Estimates for ideal, clean interfaces

surrogate r2SCAN+rVV10 run on Ce(001)–NiGe(210) interface (remark: this method has passed no lab check, and failed one on pairs that react) finished: work of separation W_sep = 3.04 J m⁻²
surrogate r2SCAN+rVV10 run on Au(111) with a MgPd(100) overlayer finished: work of separation W_sep = 2.72 J m⁻²
surrogate r2SCAN+rVV10 run on Cu2ZnGeSe4(101) with a CdSiAs2(110) overlayer finished: work of separation W_sep = 0.74 J m⁻²
surrogate r2SCAN+rVV10 run on KAgO(101) with a SnTe(110) overlayer finished: work of separation W_sep = 0.49 J m⁻²
surrogate r2SCAN+rVV10 run on LiGa(110) with a ScRh3(110) overlayer finished: work of separation W_sep = 3.42 J m⁻²
surrogate r2SCAN+rVV10 run on Ge(100) with a HfTe2(0001) overlayer (remark: this method failed a lab check: work of separation) finished: work of separation W_sep = 0.46 J m⁻²
surrogate r2SCAN+rVV10 run on HgF2(110) with an Ag2O(110) overlayer finished: work of separation W_sep = 1.1 J m⁻²
surrogate r2SCAN+rVV10 run on KMgF3(100) with a ScSi(001) overlayer (remark: this method failed a lab check: work of separation) finished: work of separation W_sep = 0.61 J m⁻²